# Neural-network predictions for real and hypothetical materials (not simulated directly)

formula  symmetry  system  method  remark  result
cubic Be2C(111) on orthorhombic RuAl2(001)  -  -  ML-r2SCAN+rVV10  this method failed a lab check  work of separation 1.6 J/m²
amorphous Y44Sc39Sr12Al5 oxide  -  -  ML-r2SCAN  a learned potential made the glass  formation energy -3.5 eV/atom
InCl2  Pnna  -  ML-HSE06  -  estimated band gap 3.5 eV
Gd12Al20O47Se  P1  (1-11) surface  ML-r2SCAN  -  surface energy 1.5 J/m²
Mg0.57Si0.28Ta0.15O1.5 glass  -  -  ML-r2SCAN  a learned potential made the glass  formation energy -2.9 eV/atom
junction between In0.125Al0.6875Ga0.1875N and Al0.5625Ga0.4375N (substrate: AlN(0001))  -  -  ML-HSE06 + SOC  this method failed a lab check  electron barrier from the first layer into the second 0.4 eV
triclinic Gd3RbO6 (1-10)  #2  -  ML-r2SCAN+U  -  ionization potential 4.3 eV
monoclinic AcSbS3  #14  -  ML-r2SCAN  -  electronic permittivity by r2SCAN 6.4
β-ytterbium borate  -  -  ML-HSE06  -  estimated band gap 4.7 eV
triclinic BaAg2SiTe2Se2  #2  -  ML-HSE06  -  estimated band gap 1.4 eV
triclinic ordered MgAlGaSb0.25As2.75  #2  -  ML-r2SCAN+rVV10  -  estimated band gap 0.6 eV
amorphous Al46Y34Zn11Sc9 oxide  -  -  an ML model of a learned potential  -  density 4.0 g/cm³